Learned estimates of DFT results for real and hypothetical materials (not simulated directly)

## amorphous As35Ge30Se35
ML-r2SCAN with HSE06's shift results
remark: a learned potential made the glass; this method failed a lab check
estimated Tauc optical gap: 0.96 eV

## amorphous Si0.96Y0.04OxNy (N/(N+O) = 0.5)
ML-r2SCAN with HSE06's shift results
remark: a learned potential made the glass; this method failed a lab check
estimated Tauc optical gap: 4.92 eV

## amorphous Al56Hf44 oxynitride with 42% N
ML-r2SCAN with HSE06's shift results
remark: a learned potential made the glass; this method failed a lab check
estimated Tauc optical gap: 3.87 eV

## amorphous B60Si40 oxynitride with 13% N
ML-r2SCAN with HSE06's shift results
remark: a learned potential made the glass; this method failed a lab check
estimated Tauc optical gap: 5.95 eV

## amorphous As30S28Sb24Te18
ML-r2SCAN with HSE06's shift results
remark: a learned potential made the glass; this method failed a lab check
estimated Tauc optical gap: 0.96 eV

## amorphous W34Ge34Mo32 oxide
ML-r2SCAN with HSE06's shift results
remark: a learned potential made the glass; this method failed a lab check
estimated Tauc optical gap: 4.09 eV

## amorphous SiO2-B2O3-TiO2-La2O3 (21.9 mol% TiO2, 18.7 mol% B2O3 and 10.3 mol% La2O3, balance SiO2)
ML-r2SCAN with HSE06's shift results
remark: a learned potential made the glass; this method failed a lab check
estimated Tauc optical gap: 4.61 eV

## amorphous Ge22In22Te56
ML-r2SCAN with HSE06's shift results
remark: a learned potential made the glass; this method failed a lab check
estimated Tauc optical gap: 0.60 eV

## amorphous Ge35Si12Te53
ML-r2SCAN with HSE06's shift results
remark: a learned potential made the glass; this method failed a lab check
estimated Tauc optical gap: 0.57 eV

## amorphous Zr82La18 oxynitride with 5% N
ML-r2SCAN with HSE06's shift results
remark: a learned potential made the glass; this method failed a lab check
estimated Tauc optical gap: 4.29 eV

## amorphous Si54B22Ti12Al12 oxide
ML-r2SCAN with HSE06's shift results
remark: a learned potential made the glass; this method failed a lab check
estimated Tauc optical gap: 4.79 eV

## amorphous Y0.71Hf0.29OxNy (N/(N+O) = 0.37)
ML-r2SCAN with HSE06's shift results
remark: a learned potential made the glass; this method failed a lab check
estimated Tauc optical gap: 3.37 eV

## amorphous Nb0.55B0.24Al0.21OxNy (N/(N+O) = 0.76)
ML-r2SCAN with HSE06's shift results
remark: a learned potential made the glass; this method failed a lab check
estimated Tauc optical gap: 2.87 eV

## amorphous Ta2O5-La2O3-Li2O-HfO2 (30.5 mol% HfO2, 17.8 mol% La2O3 and 16.9 mol% Li2O, balance Ta2O5)
ML-r2SCAN with HSE06's shift results
remark: a learned potential made the glass; this method failed a lab check
estimated Tauc optical gap: 5.00 eV

## amorphous Ge0.59Ca0.31Zr0.1OxNy (N/(N+O) = 0.5)
ML-r2SCAN with HSE06's shift results
remark: a learned potential made the glass; this method failed a lab check
estimated Tauc optical gap: 3.52 eV

## amorphous Ge36Si11Te53
ML-r2SCAN with HSE06's shift results
remark: a learned potential made the glass; this method failed a lab check
estimated Tauc optical gap: 0.55 eV

## amorphous Mg0.83La0.17O1.085
ML-r2SCAN with HSE06's shift results
remark: a learned potential made the glass; this method failed a lab check
estimated Tauc optical gap: 4.81 eV

## amorphous As32Se57Ta11
ML-r2SCAN with HSE06's shift results
remark: a learned potential made the glass; this method failed a lab check
estimated Tauc optical gap: 1.49 eV

## amorphous Co49Zr33Si18 oxide
ML-r2SCAN with HSE06's shift results
remark: a learned potential made the glass; this method failed a lab check
estimated Tauc optical gap: 4.31 eV

## amorphous Nb2O5/ZnO-doped TeO2 (14.9 mol% Nb2O5 and 4.6 mol% ZnO)
ML-r2SCAN with HSE06's shift results
remark: a learned potential made the glass; this method failed a lab check
estimated Tauc optical gap: 3.60 eV

## amorphous Sn72Al20Ta8 oxide
ML-r2SCAN with HSE06's shift results
remark: a learned potential made the glass; this method failed a lab check
estimated Tauc optical gap: 2.90 eV

## amorphous Si0.64B0.18Ba0.18OxNy (N/(N+O) = 0.55)
ML-r2SCAN with HSE06's shift results
remark: a learned potential made the glass; this method failed a lab check
estimated Tauc optical gap: 4.67 eV

## amorphous Al58Si20Y13B9 oxide
ML-r2SCAN with HSE06's shift results
remark: a learned potential made the glass; this method failed a lab check
estimated Tauc optical gap: 6.24 eV

## amorphous Hf35Se14Te51
ML-r2SCAN with HSE06's shift results
remark: a learned potential made the glass; this method failed a lab check
estimated Tauc optical gap: 1.62 eV